Predictions of a model fitted to DFT for materials that may not exist (not simulated directly)

We ran ML-r²SCAN+U on the (3-12) triclinic HfTi2PbS5O surface (space group P-1, triclinic) (from the bulk band edges) and found that its ionization potential is 5.1 eV.